# A fitted model's guesses for possibly hypothetical materials

| formula | symmetry | case | theory | remark | result |
|---|---|---|---|---|---|
| Hg₃Sb₁₆Te₂₁ | P1 | - | ML-r2SCAN+rVV10 shifted to the HSE06 gap | - | Δn at 589 nm 1.07 |
| PbGa₈S₁₂F₄ | C2/m | - | ML-rev-vdW-DF2 | - | predicted lowest direct bandgap 1.24 eV |
| Ba₃Sb₅ | Cmcm | - | ML-r2SCAN | - | absorptive part of the interband relative permittivity at 0.5 eV 22.3 |
| Mg₂CuTa₂O₈ | C2/c | - | ML-HSE06 | - | index of refraction 1.97 |
| K₄Sr₄Se₃S₃ | I2₁3 | - | ML-r2SCAN | - | highest LO phonon frequency at Γ 252 cm⁻¹ |
| Y4Pd3Cu | Pm | - | ML-r2SCAN | - | Young's modulus (Y) 73 GPa |
| Sr3Ti2RuO9 | C2/m | - | ML-r2SCAN+U | - | logarithmic volume derivative of the magnetic moment 0.22 |
| ScMnCr2B8 | I-4 | - | ML-r2SCAN | - | figure of merit ρλ along the optimal transport axis 38.6 ×10⁻¹⁶ Ω m² |
| KHC2O4 | P21/c | - | ML-r2SCAN + spin-orbit coupling | - | spin splitting ΔCB 0.0 meV |
| RbVSeSO9 | P63/mmc | - | ML-r2SCAN | - | hole density-of-states effective mass 9.9 m0 |
| Sc₂MgPtO₆ | P2₁/c | - | ML-r2SCAN shifted to the HSE06 gap | - | predicted optical absorption onset relative to Eg 0.182 eV |
| Tl₂In₄GeSe₈ | P2₁ | - | ML-r2SCAN shifted to the HSE06 gap | - | direct absorption onset at α = 10 μm⁻¹ 2.54 eV |
| LaZr₅Ge₂ | Immm | - | ML-r2SCAN | - | reflectance at a wavelength of 633 nm 53.2 % |
| LaBOS₂ | Pbcm | calculated at 300 K | ML-r2SCAN | - | median heat-carrier MFP 14.6 nm |
| Bi₂GeSe₄ | R3̄m | - | ML-r2SCAN+rVV10 and r2SCAN | - | total IR intensity 5217 km/mol |
| Y₃Au₂Al₄ | C2/m | - | ML-r2SCAN | - | density of states at the Fermi level 0.438 per eV per atom |
| KIn(SH)₃ | R3̄ | - | ML-r2SCAN + spin-orbit coupling | - | Eg (r2SCAN+SOC) 2.89 eV |
| Cu3Au(111) on CoSi(001) (FeSi structure) | - | - | ML-r2SCAN+rVV10 | this method failed a lab check | work of adhesion (limited to the metal's work of cohesion) 2.90 J/m² |
| Hf₃AlAg₂Pt₃ | P6/mmm | - | ML-r2SCAN | - | percentage of solar radiation absorbed by an opaque slab 44.8 % |
| Na₄Ce₃YS₈ | R3̄m | - | ML-r2SCAN+rVV10 shifted to the HSE06 gap | - | c-axis refractive index at 589 nm 2.03 |
| Ag₃Ru | Pm3̄m | - | ML-r2SCAN+rVV10 | - | lowest energy among non-FM spin configurations, referenced to FM -8 meV per magnetic atom |
| Ba₂Ca₃Co₃Pd₃Ru₃ | P3̄m1 | - | ML-r2SCAN | - | average speed of sound 2.08 km/s |
| GeSe | Cmcm | - | ML-r2SCAN+rVV10 | - | energy difference between the first and second conduction bands 0.95 eV |
| orthorhombic PdGe(101) on orthorhombic MoGe₂(001) | - | - | ML-r2SCAN+rVV10 | - | contact potential difference 0.51 eV |
| Mn₃SnBi₃BS₁₂ | P4/nmm | - | ML-r2SCAN+rVV10 | - | unscreened free-carrier plasma energy ħω_p 1.43 eV |
| NiS₂O₆F₂ | P3̄ | - | ML-HSE06 | - | index of refraction 1.535 |
| Mo₂SnS₁₀ | P2₁2₁2 | - | ML-r2SCAN+rVV10 | - | hole density-of-states effective mass 5.1 m0 |
| FrIF₆ | R3̄ | - | ML-r2SCAN shifted to the HSE06 gap + spin-orbit coupling | - | direct absorption onset at α = 10 μm⁻¹ 4.78 eV |
| RbTbGeS₄ | P2₁ | - | ML-r2SCAN+rVV10 and r2SCAN | - | magnitude of the piezoelectric charge constant under hydrostatic pressure 2.01 pC/N |
| RbZn2(BO3)Cl2 | R32 | - | ML-r2SCAN | - | centroid of the phonon DOS 353 cm⁻¹ |
| Mn₅CAl₄ | P4/mmm | - | ML-r2SCAN | - | reflectance at a wavelength of 550 nm 49.1 % |
| Sc3Al6Si4Ni10Au24 | C2/m | - | ML-r2SCAN | - | Poisson ratio (ν) 0.381 |